Machine-learning estimates, not calculations

surrogate r2SCAN+rVV10 run on film of BaAl₂O₄ (0001) (P6₃22) on ZrCl₂ (0001) (R3m) finished: work of separation W_sep = 0.24 J/m^2
surrogate r2SCAN+rVV10 run on Pb (111) in contact with PdSi (011) (remark: this method has passed no lab check, and failed one on pairs that react) finished: work of separation W_sep = 1.39 J/m^2
surrogate r2SCAN+rVV10 run on film of BN (111)B (F-43m) on Cr₂O₃ (0001) (R-3c) finished: work of separation W_sep = 4.72 J/m^2
surrogate r2SCAN+rVV10 run on film of V₈N (110) (P4₂/mnm) on SrZrO₃ (100) (Pm-3m) (remark: this method failed a lab check: work of separation) finished: work of separation W_sep = 2.51 J/m^2
surrogate r2SCAN+rVV10 run on Sb(0001) on ScN(001) (rock salt structure) (remark: this method failed its lab check) finished: work of separation W_sep = 0.53 J/m^2
surrogate r2SCAN+rVV10 run on film of Ca (110) (Fm-3m) on Cs₂S₃ (010) (Cmc2₁) (remark: this method failed a lab check: work of separation) finished: work of separation W_sep = 0.84 J/m^2
surrogate r2SCAN+rVV10 run on film of Nb₄N₅ (001) (I4/m) on HfO₂ (100) (Pca2₁) (remark: this method failed a lab check: work of separation) finished: work of separation W_sep = 2.72 J/m^2
surrogate r2SCAN+rVV10 run on P4/mmm NbRu(110) on Pmn21 Cu2HgSiS4(110) (remark: this method failed a lab check: work of separation) finished: work of separation W_sep = 2.1 J/m^2
surrogate r2SCAN+rVV10 run on film of SrMg₂As₂ (10-11) (P-3m1) on ThCl₄ (101) (I4₁/amd) finished: work of separation W_sep = 0.29 J/m^2
surrogate r2SCAN+rVV10 run on film of Cu₁₅Si₄ (100) (I-43d) on Cr (100) (Im-3m) finished: work of separation W_sep = 3.14 J/m^2
surrogate r2SCAN+rVV10 run on film of OsP₂ (010) (Pnnm) on InF₃ (10-14) (R-3c) finished: work of separation W_sep = 1.36 J/m^2
surrogate r2SCAN+rVV10 run on film of Nb₃Te₄ (10-10) (P6₃/m) on KCl (110) (Fm-3m) (remark: this method failed a lab check: work of separation) finished: work of separation W_sep = 0.5 J/m^2
surrogate r2SCAN+rVV10 run on film of RhTe (10-11) (P6₃/mmc) on BaSi₂O₅ (100) (Pnma) (remark: this method failed a lab check: work of separation) finished: work of separation W_sep = 0.47 J/m^2
surrogate r2SCAN+rVV10 run on P4/nmm ZrSiSe(001) on P4/nmm LaOCl(001) (remark: this method failed a lab check: work of separation) finished: work of separation W_sep = 0.25 J/m^2
surrogate r2SCAN+rVV10 run on P63/mmc PtSb(10-11) on I4/mmm Ba2ZrO4(001) (remark: this method failed a lab check: work of separation) finished: work of separation W_sep = 0.92 J/m^2
surrogate r2SCAN+rVV10 run on film of YPt₃ (100) (Pm-3m) on PdTe₂ (0001) (P-3m1) finished: work of separation W_sep = 2.22 J/m^2
surrogate r2SCAN+rVV10 run on film of CuSe₂ (001) (Pnnm) on Ni₅Ge₃ (100) (C2) finished: work of separation W_sep = 2.17 J/m^2
surrogate r2SCAN+rVV10 run on film of ZrGe₂ (010) (Cmcm) on HfIr₃ (100) (Pm-3m) finished: work of separation W_sep = 6.02 J/m^2
surrogate r2SCAN+rVV10 run on film of Ga₂O₃ (100) (C2/m) on RuSe₂ (100) (Pa-3) finished: work of separation W_sep = 0.48 J/m^2
surrogate r2SCAN+rVV10 run on film of SrMg (100) (Pm-3m) on Ca₄Sb₂O (001) (I4/mmm) (remark: this method failed a lab check: work of separation) finished: work of separation W_sep = 0.69 J/m^2
surrogate r2SCAN+rVV10 run on film of RuGa₂ (001) (Fddd) on Ge₂Sb₂Te₅ (0001) (P-3m1) finished: work of separation W_sep = 1.14 J/m^2
surrogate r2SCAN+rVV10 run on P63/mmc Tc(10-11) on Cmcm SrSn(111) finished: work of separation W_sep = 2.61 J/m^2
surrogate r2SCAN+rVV10 run on film of PtCoO₂ (01-12) (R-3m) on LuNiSb (110) (F-43m) (remark: this method failed a lab check: work of separation) finished: work of separation W_sep = 2.9 J/m^2
surrogate r2SCAN+rVV10 run on film of CdS (100) (F-43m) on DyCl₃ (001) (Cmcm) finished: work of separation W_sep = 0.25 J/m^2
surrogate r2SCAN+rVV10 run on film of Cu₂SiSe₃ (010) (Cc) on Cu₂HgGeS₄ (110) (I-42m) finished: work of separation W_sep = 0.85 J/m^2
surrogate r2SCAN+rVV10 run on P312 SrGeTeO6(11-20) on C2/c SrAl4O7(100) finished: work of separation W_sep = 1.59 J/m^2
surrogate r2SCAN+rVV10 run on film of Tc (10-11) (P6₃/mmc) on Ru (0001) (P6₃/mmc) finished: work of separation W_sep = 5.51 J/m^2
surrogate r2SCAN+rVV10 run on Fd-3m HfW2(100) on R-3m Sb(0001) finished: work of separation W_sep = 2.87 J/m^2
surrogate r2SCAN+rVV10 run on Fm-3m LaS(100) on C2 Ni5Ge3(100) finished: work of separation W_sep = 2.14 J/m^2
surrogate r2SCAN+rVV10 run on film of Pb (111) (Fm-3m) on LaRu₂ (111) (Fd-3m) finished: work of separation W_sep = 2.01 J/m^2
surrogate r2SCAN+rVV10 run on Pm-3m VIr3(111) on P63/mmc InSe(0001) (remark: this method failed a lab check: work of separation) finished: work of separation W_sep = 1.07 J/m^2
surrogate r2SCAN+rVV10 run on film of Sc₃InN (110) (Pm-3m) on Sr₃SnO (110) (Pm-3m) finished: work of separation W_sep = 1.28 J/m^2